BaPd3Au2 (space group P21), (100) surface by ML-DFT (r2SCAN) → electron work function 3.6 eV
rhombohedral Ba4 Sr1 Te5 (space group R3m) by ML-r2SCAN and r2SCAN+rVV10 → ε_inf 5.4
Al31Ge16SbS16 (space group P2), N on Ge's site by ML-r2SCAN with HSE06 band edges (remark: further charges may be stable) → E(0/-1) - E_VBM 1.0 eV
film of cubic RbF(100) on monoclinic Y2SiO5(10-1) by ML-r2SCAN+rVV10 (remark: this method failed a lab check) → interfacial work of separation 0.7 J m⁻²
Cs3KCu4Ag8S8 (space group P1) by ML-r2SCAN+rVV10 → electron band mass 0.6 m0
triclinic Ba1 Br21 Cs6 In1 Mn5 Tl1 (space group P1) by ML-DFT (r2SCAN) → r2SCAN electronic dielectric constant 3.4
bilayer PdGe2 by ML-r2SCAN+rVV10 (remark: this method failed a lab check) → work of adhesion 0.46 J m⁻²
tetragonal Hf1 La2 O5 (space group I4/m) by ML-DFT (r2SCAN) → r2SCAN electronic dielectric constant 4.0